40.4SnO2–36.1ZnO–9.3In2O3–14.2WO3 glass (mol%) by ML-r²SCAN (remark: a learned potential made the glass) -> ε(0) 15.4
Mn in P4132, dilute S solute by ML-r²SCAN -> impurity solution energy relative to its pure element -0.50 eV
Mg32TeSe25S6 in R3m by ML-r²SCAN -> E_f -1.49 eV atom⁻¹
Ba2Zn4Hg6Te3O9 in Pm, (110) surface plane by ML-r²SCAN+rVV10 -> ionization energy 5.08 eV
Cr(110)/litharge-type SnO(001) by ML-r²SCAN+rVV10 (remark: this method failed a lab check) -> ideal work of separation 1.60 J/m²
Zr4Sb3S in P2/c, (121) surface plane by ML-r²SCAN -> surface energy 0.78 J/m²
Sr3BiO5 in C2/c by ML-HSE06 -> predicted band gap 0.83 eV
Re7O12 in R3c by ML-r²SCAN+U -> shear modulus 71 GPa